We used a machine-learned model to estimate what the named method would give for every value below; these are not calculations or measurements. Some random noise has been added.

Q: What is the estimated r2SCAN interface segregation energy (referenced to the dopant inside the semiconductor, negative if the best interface site attracts it) for Zn on the Si sublattice at the interface between Mo and Si(111) (remark: an idealized interface)? A: about -1.92 eV.
We report the estimated r2SCAN dopant segregation energy (positive if the dopant prefers the semiconductor interior to every interface site) for the Cl interstitial at the interface of PtSn2 (relaxed from COD 1539835) on Si(001) (remark: an idealized interface) as -3.6 eV.
We consider the Bi-on-Si substitution at the junction of Yb3Si5 and SiGe(001) (remark: an idealized interface), for which the estimated r2SCAN segregation energy (minimum dopant energy over interface sites minus its energy within the semiconductor) is -1.4 eV.
The estimated r2SCAN prediction for the segregation energy per dopant atom of the Sr5Ge3/Si(110) heterointerface hosting the Na interstitial (remark: an idealized interface) is -1.14 eV.
Applied to a single Sb atom replacing Si at the interface of Si(110) with an overlayer of Ni3Ge (remark: an idealized interface), estimated r2SCAN gives the energy of segregation (dopant at the optimal interface site minus dopant in the semiconductor) as about -0.9 eV.
The entry for an interstitial Sc atom at the Fe3Si (D03)/SiGe(110) interface (remark: an idealized interface) records the estimated r2SCAN segregation energy per dopant atom as -3.2 eV.
The entry for the Se_Si substitutional defect placed at the Ta (bcc)-on-SiGe(001) interface (remark: an idealized interface) records the estimated r2SCAN segregation energy per atom (most stable interface position minus a position inside the semiconductor) as -2.49 eV.
At the estimated r2SCAN level, the interfacial segregation energy for a single Ta interstitial where Ni3Si meets Ge(001) (remark: an idealized interface) is -3.52 eV.
The estimated r2SCAN prediction for the segregation energy per dopant atom of a single Zn atom replacing Ge at an interface site in the HfSi2/Ge(001) stack (remark: an idealized interface) is about -1.0 eV.
This section concerns Ta at an interstitial site where Er5Si3 meets Si(001) (remark: an idealized interface), whose bulk-to-interface transfer energy (dopant energy at the best interface site minus that in the semiconductor) in estimated r2SCAN is -2.6 eV.
The estimated r2SCAN segregation energy (dopant energy at the best interface site minus that inside the semiconductor) for substitutional Mg at the Si(111) face beneath a layer of Nb3Ga (relaxed from COD 1522559) (remark: an idealized interface) is about -3.5 eV.
The estimated r2SCAN functional places the segregation energy for a single Hf interstitial at the boundary between Ge(111) and a film of Ni2Si (remark: an idealized interface) at -3.4 eV.
We consider interstitial N at the Si(001) face beneath a layer of ZrNi2Si2 (remark: an idealized interface), for which the estimated r2SCAN segregation energy per atom (most stable interface position minus a position inside the semiconductor) is about -1.8 eV.
Modelling one Si atom in place of a host Ge atom at an interface site in the Mo8P5/Ge(001) stack (remark: an idealized interface) with estimated r2SCAN, one finds that the segregation energy (negative when the best interface site is more stable than a site inside the semiconductor) is about 0.27 eV.
Within estimated r2SCAN, the interfacial segregation energy (energy at the preferred interface site, taking the semiconductor interior as zero) for the Cr3Si/Si(110) heterointerface hosting an extra Ta atom between lattice sites (remark: an idealized interface) comes to -2.89 eV.
